| Formula | Symmetry | Method | Remark | Result |
|---|---|---|---|---|
| RhK3O4 | P2/c, #13 | ML-r2SCAN | - | estimated band gap 0.50 eV |
| two-layer Sb2Te2O | - | ML-r2SCAN+rVV10 | this method failed a lab check | W_sep 0.322 J/m^2 |
| interface of In0.125Ga0.875As0.5Sb0.5 with In0.4375Al0.5625As0.375Sb0.625 grown on GaSb(001) | - | ML-HSE06 with spin–orbit coupling | this method failed a lab check | conduction band offset (In0.4375Al0.5625As0.375Sb0.625 relative to In0.125Ga0.875As0.5Sb0.5) 0.60 eV |
| Zn11Si5(110) slab | Pm-3m, #221 | ML-RPBE | - | C adsorption energy (RPBE) 3.17 eV |
| Ba2TiSiP4 | C2 | ML-r2SCAN | - | ΔE_f -1.01 eV per atom |
| β-Al0.75In0.25GaO3/β-Al0.75In0.5Ga0.75O3 on β-Al1.25In0.25Ga0.5O3(010) | - | an ML model of a dielectric-dependent hybrid with spin–orbit coupling | this method failed a lab check | conduction band offset (β-Al0.75In0.5Ga0.75O3 relative to β-Al0.75In0.25GaO3) -0.59 eV |
| SiSe2O8 | C2/m, #12 | ML-vdW-DF3-opt2 | - | estimated band gap 2.62 eV |
| Pm-3m Ca3SnO(110) on F-43m CdTe(111)B, fit 3 | - | ML-r2SCAN+rVV10 with HSE06 band edges | - | valence band offset (Ca3SnO relative to CdTe) 1.62 eV |